Estimates for ideal, clean interfaces

formula & method & remark & ideal work of separation [J m-2] \\
\hline
SrVO$_3$(110)–Au(111) interface & ML-estimated r2SCAN+rVV10 & this method has passed no lab check, and failed one on pairs that react & 0.79 \\
P6/mmm VB2(10-12) on Pnma SrHfO3(010) & ML-estimated r2SCAN+rVV10 & this method failed a lab check: work of separation & 2.62 \\
bcc Li(111)/hexagonal LaGa$_2$(0001) junction & ML-estimated r2SCAN+rVV10 & - & 2.15 \\
pyrochlore Bi$_2$Ru$_2$O$_7$(111)/tetragonal ZrO$_2$(101) junction & ML-estimated r2SCAN+rVV10 & this method failed a lab check: work of separation & 2.26 \\